Estimated by a model fitted to DFT

{"formula": "4H-silicon carbide", "case": "nitrogen–boron complex (N_i–B_Si)", "xc": "surrogate HSE", "remark": "shallow levels aren't counted", "transition level ε(0/1+) measured from the VBM [eV]": 0.85}
{"formula": "diamond (carbon)", "case": "beryllium–arsenic complex (Be_i–As_C)", "xc": "ML-predicted HSE", "remark": "shallow levels aren't counted", "transition level ε(1−/0) measured from the VBM [eV]": 5.19}
{"formula": "monoclinic zirconium oxide", "sg": "P21/c, no. 14", "case": "tungsten–arsenic complex (W_Zr–As_O)", "xc": "ML-estimated HSE", "remark": "shallow levels aren't counted", "transition level ε(5+/7+) measured from the VBM [eV]": 1.46}
{"formula": "alpha-aluminium oxide", "sg": "R-3c, no. 167", "case": "hafnium–calcium complex (Hf_Al–Ca_Al)", "xc": "surrogate HSE", "remark": "shallow levels aren't counted", "transition level ε(1−/0) measured from the VBM [eV]": 7.19}
{"formula": "HfSiO4", "sg": "I41/amd", "case": "F on O's site next to Ta on Hf's site", "xc": "surrogate HSE", "remark": "shallow levels aren't counted", "transition level ε(0/1+) measured from the VBM [eV]": 5.03}
{"formula": "ferroelectric orthorhombic hafnium dioxide", "case": "hydrogen–titanium complex (H_i–Ti_Hf)", "xc": "surrogate HSE", "remark": "shallow levels aren't counted", "transition level ε(1+/2+) measured from the VBM [eV]": 0.44}
{"formula": "fluorite calcium fluoride", "case": "nitrogen–hydrogen complex (N_i–H_i)", "xc": "ML-predicted HSE", "remark": "shallow levels aren't counted", "transition level ε(1+/2+) measured from the VBM [eV]": 2.91}
{"formula": "germanium", "case": "nickel–manganese complex (Ni_i–Mn_Ge)", "xc": "ML-HSE", "remark": "shallow levels aren't counted", "transition level ε(0/1+) measured from the VBM [eV]": 0.09}
{"formula": "molybdenite (molybdenum(IV) sulfide)", "sg": "P63/mmc, no. 194", "case": "selenium–calcium complex (Se_S–Ca_Mo)", "xc": "ML-predicted HSE", "remark": "shallow levels aren't counted", "transition level ε(1−/0) measured from the VBM [eV]": 0.33}
{"formula": "zinc(II) oxide", "case": "chromium–bromine complex (Cr_i–Br_O)", "xc": "estimated HSE", "remark": "shallow levels aren't counted", "transition level ε(3+/4+) measured from the VBM [eV]": 0.13}
{"formula": "gallium(III) nitride", "case": "nitrogen–carbon complex (N_i–C_N)", "xc": "estimated HSE", "remark": "shallow levels aren't counted", "transition level ε(3+/4+) measured from the VBM [eV]": 0.33}
{"formula": "BN", "sg": "F-43m", "case": "Ba on B's site next to Mg on B's site", "xc": "ML-predicted HSE", "remark": "shallow levels aren't counted", "transition level ε(0/1+) measured from the VBM [eV]": 0.55}
{"formula": "aluminum arsenide", "case": "hydrogen–iodine complex (H_i–I_As)", "xc": "ML-HSE", "remark": "shallow levels aren't counted", "transition level ε(1+/3+) measured from the VBM [eV]": 0.1}
{"formula": "aluminum nitride", "case": "titanium–lanthanum complex (Ti_Al–La_Al)", "xc": "estimated HSE", "remark": "shallow levels aren't counted", "transition level ε(1−/0) measured from the VBM [eV]": 4.87}
{"formula": "hexagonal germanium oxide", "case": "scandium–sulfur complex (Sc_Ge–S_O)", "xc": "surrogate HSE", "remark": "shallow levels aren't counted", "transition level ε(0/1+) measured from the VBM [eV]": 2.31}
{"formula": "HZO", "sg": "Pc, no. 7", "case": "titanium–boron complex (Ti_Zr–B_Zr), an ordered alloy", "xc": "ML-HSE", "remark": "shallow levels aren't counted", "transition level ε(4−/3−) measured from the VBM [eV]": 5.54}